Approximate values: calculated results with some random noise added.

The approximate hybrid DFT (HSE06) data give the binding energy (positive if they attract) (between neutral defects) for the Ga_Mg–N_O pair in magnesium monoxide as 4.65 eV.
The predicted binding energy (positive if they attract) (between neutral defects) for the Nᵢ–Nᵢ pair in monoclinic hafnium(IV) oxide (remark: N_i can rearrange into a lower defect), using approximate hybrid DFT (HSE06), is 3.1 eV.
Modelling the Y_Al–V_Al pair in corundum (aluminum(III) oxide) (remark: Y_Al–v_Al can rearrange into a lower defect; v_Al can rearrange into a lower defect) with approximate hybrid DFT (HSE06), one finds that the binding energy (positive if they attract) (between neutral defects) is about 1.2 eV.
The approximate hybrid DFT (HSE06) data give the binding energy (positive if they attract) (between neutral defects) for the Mg_Hf–N_O pair in monoclinic ordered Hf₀.₅Zr₀.₅O₂ (Pc, no. 7, ordered alloy) (remark: the host may rearrange around Mg_Hf–N_O(0); the host may rearrange around Mg_Hf(0)) as 3.2 eV.
For the Be_Ga–V_As pair in CuAu-I ordered In₀.₅Ga₀.₅As (P4̄m2, no. 115, ordered alloy), we find the approximate hybrid DFT (HSE06) binding energy (positive if they attract) (between neutral defects) to be about 0.98 eV.
System: Al on Si's site next to O on N's site in β-Si3N4 (P63/m) (remark: the host may rearrange around O_N(0)); functional: approximate hybrid DFT (HSE06); binding energy (positive if they attract) (between neutral defects): 4.67 eV.
Evaluating the binding energy (positive if they attract) (between neutral defects) for the Mg_Ga–Sn_Ga pair in β-gallium sesquioxide with approximate hybrid DFT (HSE06) gives 3.9 eV.
Here the binding energy (positive if they attract) (between neutral defects) for As on B's site next to As on B's site in cubic BAs (F-43m) is given by approximate hybrid DFT (HSE06) as about 0.82 eV.
The approximate hybrid DFT (HSE06) binding energy (positive if they attract) (between neutral defects) for the Zn_Si–Coᵢ pair in elemental silicon is 1.98 eV.
We report the approximate hybrid DFT (HSE06) binding energy (positive if they attract) (between neutral defects) for the Hf_Al–Mg_Al pair in theta-aluminum(III) oxide as about 5.72 eV.
Next is the C_N–Mg_Ga pair in gallium mononitride, where approximate hybrid DFT (HSE06) puts the binding energy (positive if they attract) (between neutral defects) at 0.7 eV.
Question: For the F_O–Ga_Sn pair in tetragonal rutile tin(IV) oxide, what is the binding energy (positive if they attract) (between neutral defects) in approximate hybrid DFT (HSE06)? Answer: about 2.65 eV.
In the approximate hybrid DFT (HSE06) description of the Sn_In–Hᵢ pair in cubic diindium trioxide, the binding energy (positive if they attract) (between neutral defects) is -0.1 eV.
If approximate hybrid DFT (HSE06) is used for the B_Si–P_Ge pair in zincblende Si₀.₅Ge₀.₅ (ordered alloy) (remark: B_Si–P_Ge(0) can rearrange into a lower defect; B_Si(-1) can rearrange into a lower defect), the resulting binding energy (positive if they attract) (between neutral defects) is 1.06 eV.
